Li2AgCuS2 [Ibam], (011) surface, from the bulk band edges / ML-HSE / ionization potential 5.11 eV
LiCd(CO3)(OH) [Pmn21], (010) surface, from the bulk band edges / ML-r²SCAN / ionization potential 6.71 eV
PaVSiO₆ [#149], (2-1-14) slab, from the bulk band edges / ML-HSE / ionization potential 6.39 eV
InSb₃O₉ [#11], (10-2) slab, from the bulk band edges / ML-HSE / ionization potential 8.90 eV
LiBe3BO5 [P21], (11-1) surface, from the bulk band edges / ML-HSE / ionization potential 8.08 eV
Ba₂ScO₃F [#129], (201) slab, from the bulk band edges / ML-r²SCAN / ionization potential 3.96 eV
Y₃AsO₇ [#63], (011) slab, from the bulk band edges / ML-HSE / ionization potential 7.27 eV
Ca₂P₂S₆ [#14], (10-1) slab, from the bulk band edges / ML-r²SCAN / ionization potential 6.26 eV
Sc₆UN₈ [#225], (110) slab, from the bulk band edges / ML-HSE / ionization potential 4.03 eV
BaSc(BO₃)F₂ [#176], (10-12) slab, from the bulk band edges / ML-HSE / ionization potential 8.33 eV
cesium magnesium bromide [#194], (11-20) slab, from the bulk band edges / ML-HSE / ionization potential 7.39 eV
alpha-sodium monouranate, (010) slab, from the bulk band edges / ML-HSE / ionization potential 6.20 eV